- KZrBeBiF10 (space group P21/m), point defect K_Bi: ML-DD-RSH-CAM (remark: further charges may be stable) charge-state transition level (−1/0) referenced to the VBM 2.83 eV
- lanthanum oxide (La2O3) (space group C2/m): ML-r²SCANh predicted Eg 4.92 eV
- PoP2O7 (space group P-62m): ML-r²SCAN+U predicted Eg 3.26 eV
- AcSc2Sb3Te3Se6 (space group C2/m), (31-2) facet: ML-r²SCAN+rVV10 surface energy 0.41 J/m^2